A fitted model's guesses for real and hypothetical materials (not first-principles results):

Within ML-r2SCAN+rVV10, amorphous La72Si24Al4 oxide (remark: a learned potential made the glass) is found to have an energy of formation ΔE$_f$ of -3.58 eV/atom.

Within ML-r2SCAN, Ti3Nb12Re3Ru3Rh [R-3] is found to have an unscreened plasma frequency of 3.95 eV.